- Cs₂O (caesium oxide) (No. 166): ML-r²SCAN+rVV10 and r²SCAN strongest infrared line's intensity 1007 km/mol